# Machine-learning estimates for materials that may not exist (not first-principles results)

BaMg2(Si2O7)2 in C2/c | ML-r2SCAN+U | DOS effective mass md* of the conduction band: 10.5 m_0
Rb2SiO3 in P21/c | ML-r2SCAN | DOS effective mass md* of the conduction band: 0.45 m_0
K2MgGePo4 in I-42m | ML-r2SCAN+rVV10 | DOS effective mass md* of the conduction band: 0.33 m_0
Ir3Hg3MnMg2F18 in P1 | ML-r2SCAN | DOS effective mass md* of the conduction band: 4.2 m_0
CrCoSbO6 in Pc | ML-r2SCAN+U | DOS effective mass md* of the conduction band: 9.5 m_0
InCs3Sb2 in Ibam | ML-r2SCAN+rVV10 | DOS effective mass md* of the conduction band: 0.34 m_0
CaMg2P2 in P63/mmc | ML-r2SCAN+rVV10 | DOS effective mass md* of the conduction band: 1.60 m_0
Be2SeTe in P-4m2 | ML-r2SCAN | DOS effective mass md* of the conduction band: 0.55 m_0
Zn7TiBa3Sb3As3N2 in Cmcm | ML-r2SCAN | DOS effective mass md* of the conduction band: 0.67 m_0
CaLaS4 in Cm | ML-r2SCAN | DOS effective mass md* of the conduction band: 2.13 m_0
BiCuCsBr6 in C2/c | ML-r2SCAN+rVV10 | DOS effective mass md* of the conduction band: 11.1 m_0
Fr2AmO3 in Cmc21 | ML-r2SCAN | DOS effective mass md* of the conduction band: 9.4 m_0
GdNa2ClO6 in P21/c | ML-r2SCAN | DOS effective mass md* of the conduction band: 5.3 m_0
MoTl2O6 in Pbam | ML-r2SCAN | DOS effective mass md* of the conduction band: 0.42 m_0
Ba2MnLu6O12 in R-3 | ML-r2SCAN+U | DOS effective mass md* of the conduction band: 1.19 m_0
Cu2LuDyO4 in P2 | ML-r2SCAN+U | DOS effective mass md* of the conduction band: 0.82 m_0